compound & space group & functional & mean electron effective mass [m_e] \\
\hline
SrAlSi5O2N7 & P1 & ML-r2SCAN+rVV10 & 0.5 \\
Na3LiP2O7 & C2221 & ML-DFT-r2SCAN & 0.5 \\